# Predictions of a model fitted to DFT for materials that may not exist

Q: What does ML-r²SCAN+rVV10 give for amorphous Nb2O5-HfO2-TiO2 (35.8 mol% TiO2 and 23.5 mol% Nb2O5, balance HfO2) (remark: a learned potential made the glass)?
A: The formation energy per atom is -3.2 eV/atom.

Q: What does ML-r²SCAN give for Co3Ni4Pt2 (C2/m, No. 12)?
A: The formation energy is -0.1 eV/atom.

Q: What does ML-r²SCAN+rVV10 give for Cs2CeBi2S6(31-2) (C2/m, No. 12)?
A: The E_surf is 0.4 J m⁻².

Task: estimate the ML-r²SCAN+U result for Al/V site exchange in Zn2VAlO5 (I4/mmm, No. 139) (charge: 0).
Answer: formation energy of a pair of neighbouring anti-site defects 0.5 eV

Q: What does ML-r²SCAN give for Ni5Ga3 on BAs(001)?
A: The interface energy is 1.0 J m⁻².

Q: What does ML-r²SCAN with HSE06's shift give for amorphous Ge56Zr25La19 oxide (remark: a learned potential made the glass; this method failed a lab check)?
A: The estimated optical gap E_opt from Tauc extrapolation is 5.1 eV.

Q: What does ML-r²SCAN+rVV10 with HSE06 band edges give for nitrogen replacing phosphorus (N_P) in AgIn3P2Se2 (P-4m2, No. 115) (growth conditions most conducive to defect formation) (remark: further charges may be stable)?
A: The ΔHf (EF = E_VBM + Eg/2) is 2.4 eV.

Task: estimate the ML-r²SCAN with HSE06 band edges result for Zr3In deposited on CdSe(000-1) (remark: this method failed a lab check).
Answer: ΦBn 0.0 eV